Estimates, from a fitted model

Columns: ML-estimated refractive index; ML-estimated bandgap [electronvolts]; ML-estimated static relative permittivity; ML-estimated Vickers hardness [GPa]
Lu$_2$GeO$_4$: 2.05, 3.87, 13, 8.3
BaIn2As2O7 (space group R32): 1.89, 3.42, 11, 3.22
CdSmSeF: 2.64, 1.99, 18, 2.62
Cr$_3$Ca$_2$K$_2$O$_{12}$: 1.82, 2.39, 7.5, 3.12
Dy$_2$GeO$_4$: 2.05, 3.62, 14, 6.8
MgK$_4$P$_2$ (space group R$\bar{3}$m, #166): 2.40, 1.41, 9, 1.19
Ni0.33Zn0.67O (space group Fm-3m): 2.15, 3.61, 15, 5.4
MgSnAs2: 3.25, 1.11, 12, 3.63
CdCs$_4$NCl$_3$: 1.79, 2.16, 9, 1.04
sulfur dibromide (SBr$_2$): 2.24, 2.56, 5.4, 0.54
RbH$_3$C$_3$BrCl$_9$: 1.69, 4.34, 4.1, 0.65
Ho3NbSe3O4: 2.66, 1.32, 22, 5.4
CdTl$_2$S$_2$O$_{14}$H$_{12}$ (space group P2$_1$/c, #14): 1.61, 4.82, 9, 0.98
Fe$_{2.925}$Ca$_{0.081}$Mg$_{0.069}$Al$_{1.9}$Si$_{2.5}$Mn$_{0.5}$O$_{12}$: 1.87, 3.03, 12, 12.4
LiNiCl3: 1.78, 3.51, 6.1, 1.27
Na$_2$O$_4$SiSr (space group P2$_1$3, #198): 1.62, 5.41, 10, 4.43
Al0.76La0.24N: 2.34, 3.88, 16, 14.8
KTbS$_2$O$_8$: 1.62, 7.36, 8, 2.77
CaSO: 2.09, 2.89, 10, 4.41
TlAsO3F2: 1.73, 3.56, 10, 2.49
Sr3Bi2(OH)12: 1.79, 3.74, 14, 1.94
KAgPrNbO5: 2.12, 3.01, 31, 5.1
Sr$_4$Mn$_2$Fe$_{0.06}$Co$_{0.94}$O$_9$: 2.23, 1.40, 14, 7.2
BaFBr$_{0.7}$I$_{0.3}$: 1.79, 6.02, 9, 1.15
NaBaBr$_3$H$_4$O$_2$: 1.68, 5.71, 7.4, 0.75
FeSeI$_7$: 3.02, 1.30, 7.4, 0.75
Be4AgSbO7: 1.85, 3.83, 9, 10.3
Ag$_6$AsSe$_5$Br: 2.91, 1.04, 15, 0.86
AgBr$_{0.05}$Cl$_{0.95}$: 2.05, 3.15, 11, 0.110
CrCs$_3$AsCO$_7$: 1.69, 2.90, 6.9, 2.94
Ag$_2$CsF$_3$: 1.63, 3.66, 9, 0.98
La$_2$S$_4$N$_2$Cl$_2$O$_{13}$: 1.65, 6.30, 7.2, 2.75